crystal & symmetry & theory & remark & result \\
\hline
cubic IrAl$_{15}$ & Pm$\bar{3}$m & ML-r2SCAN & - & ε$_{2}$ at 633 nm 32.6 \\
tetragonal Mg$_{2}$Ru$_{5}$Sn & I4/mmm & ML-r2SCAN & - & average volume per atom 14.9 Å³/atom \\
rhombohedral Sr$_{3}$Sb$_{2}$Te$_{2}$S$_{4}$ & R$\bar{3}$m & ML-r2SCAN and r2SCAN+rVV10 & - & refractive index 3.03 \\
orthorhombic CaTaAl$_{2}$O$_{8}$ & Cmmm & ML-r2SCAN & - & total density of states (TDOS) at E$_{F}$ 0.260 per eV per atom \\
rhombohedral Sr$_{3}$W$_{2}$O$_{9}$ & R$\bar{3}$c & ML-r2SCAN & - & max. phonon frequency 880 cm^-1 \\
melt-quenched amorphous La$_{0.68}$Mg$_{0.32}$O$_{1.34}$ & - & ML-r2SCAN with HSE06's shift & a learned potential made the glass; this method failed a lab check & refractive index n at λ = 633 nm 2.018 \\
triclinic K$_{3}$AgO$_{6}$ & P$\bar{1}$ & ML-r2SCAN & - & total infrared intensity 2363 km/mol \\
tetragonal Au$_{3}$NbRu$_{4}$ & I4/mmm & ML-r2SCAN & probably metallic, and in good metals electrons carry most of the heat & minimum phonon thermal conductivity 0.84 W/(m K) \\